Properties predicted by machine learning.

formula; space group; functional; surface formation energy [J m-2]
Rb5BPdSe5(100) surface; I-4, No. 82; ML-r²SCAN+rVV10; 0.32
La2InGa3Ag4Sn(100) surface; P21/m, No. 11; ML-r2SCAN meta-GGA; 0.92
MnFe4NiAl4(02-21) surface; R3m, No. 160; ML-r2SCAN meta-GGA; 2.03
Ba3RhSe5(10-1) surface; P-1, No. 2; ML-r2SCAN meta-GGA; 0.36